Estimates only: a machine-learned model predicted what each named method would give, and no value below is a calculation or measurement. Some random noise has been added.

We consider the B interstitial located at the Si(001)/TiIr3 boundary (remark: an idealized interface), for which the estimated r²SCAN solute segregation energy (energy with the dopant at its preferred interface site less that with it in the semiconductor) is -3.4 eV.
Entry for one Zr atom in an interstitial position at the V/Si(110) interface (remark: an idealized interface): estimated r²SCAN bulk-to-interface segregation energy = -3.2 eV.
Within estimated r²SCAN, the minimum segregation energy (interface minus semiconductor interior, at the most favourable site) for Ag at an interstitial site placed at the Na-on-Si(001) interface (remark: an idealized interface) comes to -2.4 eV.
The segregation energy per dopant atom for the O interstitial sitting between the Ga0.7La0.3O1.5 film and the Si(001) surface (remark: an idealized interface; a learned potential made the glass), according to estimated r²SCAN, is about -1.3 eV.
